Throughout this document, values are a machine-learned model's estimates of what the named functional would produce, not calculations or measurements. Some random noise has been added.

Applied to the H-vacancy pair (H_As–Vac_As) in aluminum arsenide (AlAs), ML-estimated hybrid DFT (HSE06) gives the E_bind (isolated defects minus complex) for neutral defects as 1.7 eV.
Applied to Pd on Be's site next to interstitial W in wurtzite BeO (P63mc), ML-estimated hybrid DFT (HSE06) gives the association energy (neutral pair from neutral constituents, positive = bound) as 4.15 eV.
The pair binding energy for neutral pair from neutral constituents (isolated defects minus complex) obtained with ML-estimated hybrid DFT (HSE06) for the N-Mn pair (N_i–Mn_i) in bixbyite indium oxide is 4.2 eV.
If you need the binding energy of the complex (positive means attraction) for neutral pair from neutral constituents for a Pd_i-Br_C pair in zinc-blende carborundum, ML-estimated hybrid DFT (HSE06) gives about 1.20 eV.
